Within ML-r²SCAN+rVV10, Mn2 Pu1 Te5 Zn1 [Fmm2] is found to have a magnetization of 0.131 T. Al1 Nb1 O6 Pb1 [P312] (absolute temperature 300 K) was studied in ML-r2SCAN meta-GGA, where its % of heat-carrying phonon scattering from 4ph processes equals 4.33.